Surrogate-model predictions for materials that may not exist (not first-principles results)

AcSb (#216) by ML-r²SCAN shifted to the HSE06 gap => estimated onset above band gap 0.270 eV
YBi2ScO6 (#14) by ML-r²SCAN shifted to the HSE06 gap + spin-orbit coupling => estimated onset above band gap 0.133 eV
FrAuGeS3 (C2/m) by ML-r²SCAN+rVV10 shifted to the HSE06 gap => estimated onset above band gap 0.460 eV
Li4BiLaO6 (#5) by ML-r²SCAN shifted to the HSE06 gap => estimated onset above band gap 0.347 eV
Fr4Ra3EuI12 (#1) by ML-r²SCAN+rVV10 shifted to the HSE06 gap => estimated onset above band gap 0.852 eV
RaSr2MgSi2O8 (#164) by ML-r²SCAN shifted to the HSE06 gap => estimated onset above band gap 0.346 eV
MgAtCl (#12) by ML-r²SCAN+rVV10 shifted to the HSE06 gap => estimated onset above band gap 0.200 eV
C18H20Ag2N8 (P1) by ML-r²SCAN+rVV10 shifted to the HSE06 gap => estimated onset above band gap 0.099 eV
C14H8N2Te2 (#14) by ML-r²SCAN+rVV10 shifted to the HSE06 gap => estimated onset above band gap 0.073 eV
RaCd2ZnSi2O8 (#147) by ML-r²SCAN shifted to the HSE06 gap => estimated onset above band gap 0.743 eV
MnRb2O6 (#136) by ML-r²SCAN+U shifted to the HSE06 gap => estimated onset above band gap 0.064 eV
Ba6Ni5O15 (R32) by ML-r²SCAN+U shifted to the HSE06 gap => estimated onset above band gap 0.083 eV
Cs2LiTiF6 (#71) by ML-r²SCAN+U shifted to the HSE06 gap => estimated onset above band gap 2.451 eV
Na2MgNi2S6 (#12) by ML-r²SCAN shifted to the HSE06 gap => estimated onset above band gap 0.210 eV
Ba4Ga2O7 (P21/c) by ML-r²SCAN+rVV10 shifted to the HSE06 gap => estimated onset above band gap 0.141 eV
SrPbTiSnS6 (#129) by ML-r²SCAN shifted to the HSE06 gap + spin-orbit coupling => estimated onset above band gap 0.304 eV
TlBSe3 (#9) by ML-r²SCAN shifted to the HSE06 gap => estimated onset above band gap 0.397 eV
ZnGe2P2 (#22) by ML-r²SCAN+rVV10 shifted to the HSE06 gap => estimated onset above band gap 0.430 eV
BaRhSbO6 (#149) by ML-r²SCAN shifted to the HSE06 gap => estimated onset above band gap 0.044 eV
Cu2Al2Te3S (#5) by ML-r²SCAN+rVV10 shifted to the HSE06 gap => estimated onset above band gap 0.205 eV
Sc2SnSe4 (#62) by ML-r²SCAN+U shifted to the HSE06 gap => estimated onset above band gap 0.552 eV
Ca4SiBr4 (#12) by ML-r²SCAN+rVV10 shifted to the HSE06 gap => estimated onset above band gap 0.090 eV
Ba3NaP3H2O17 (#2) by ML-r²SCAN shifted to the HSE06 gap => estimated onset above band gap 0.742 eV
TlAsP2O8 (#147) by ML-r²SCAN shifted to the HSE06 gap => estimated onset above band gap 0.344 eV